Crystal	Theory	Remark	Form. energy [eV/atom]
a-Ge0.25Si0.1As0.13Te0.46Se0.06	ML-r2SCAN+D3	a learned potential made the glass	0.04